Estimated by a model fitted to DFT

polar orthorhombic HfO2, Sr substituting for Hf adjacent to Re substituting for Hf
functional: ML-predicted HSE06
remark: shallow levels aren't counted
ε(-4/-5) referenced to the valence band edge: 5.52 eV

silicon, nearest-neighbour pair of substitutional N on the Si site and one Li atom in an interstitial position
functional: estimated HSE06
binding energy for E_F pinned at mid-gap: 0.88 eV